At the ML-r²SCAN+U+rVV10 level, the (011) surface of Cu(HSeO4)2 (P21/c) shows an ionization potential (IP) of 8.7 eV.
At the ML-r²SCAN+rVV10 level, ordered CoAsTe0.5S0.5 (P21, #4) shows an enthalpy of formation of -0.3 eV atom⁻¹.
At the ML-HSE06 + spin-orbit coupling level, the InP0.4375As0.5625/InP heterojunction, pseudomorphic on InAs(001) (remark: this method failed a lab check) shows a conduction band discontinuity ΔE_c (positive if higher in the second layer) of 0.3 eV.
According to ML-HSE, amorphous GeSiTeSe (atomic ratio Ge:Si:Te:Se = 41:9:17:33) (remark: a learned potential made the glass) has a predicted band gap excluding tail states of 1.7 eV.
According to ML-r²SCAN, Ca3LaO4 (C2/m, #12) has a predicted band gap of 0.0 eV.
According to ML-r²SCAN, Ir and Ta on each other's sites in TaIr7 (P-6m2) (charge: 0) has an antisite pair formation energy (nearby sites) of 0.6 eV.
According to ML-r²SCAN+rVV10 with HSE06 band edges, Ni substituting for In in HgIn4P4S (R3m, #160) (Δμ at the growth limit of lowest defect ΔH_f) (remark: further charges may be stable) has a defect formation energy with E_F halfway between the VBM and CBM of 2.2 eV.
At the ML-r²SCAN+rVV10 level, Rb4KCuO3 (Immm) (temperature: 300) shows an isotropic average of the lattice thermal conductivity tensor at 300 K without isotopic disorder (phonon Boltzmann equation, r2SCAN meta-GGA) of 0.9 W/(m·K).
According to ML-r²SCAN+rVV10, amorphous Zr–Ta–Al–O (23 at.% Zr, 7.5 at.% Ta, 1.9 at.% Al and 67.6 at.% O) (remark: a learned potential made the glass) has a mass density of 6.1 g/cm3.
At the ML-r²SCAN level, Mg3TeO6 (R-3, #148) (at a temperature of 300 K) shows a κ_lat without phonon-isotope scattering of 8 W/(m·K).
According to an ML model of a dielectric-dependent hybrid + spin-orbit coupling, the AgNbO3/LaSc0.5Ga0.5O3 heterojunction, pseudomorphic on Ca0.5Pb0.5HfO3(001) (remark: this method failed a lab check) has a conduction band discontinuity ΔE_c (positive if higher in the second layer) of 3.4 eV.
According to ML-r²SCAN+rVV10, amorphous Mg79Al15La6 oxide (remark: a learned potential made the glass) has a Young's modulus (Y) of 122 GPa.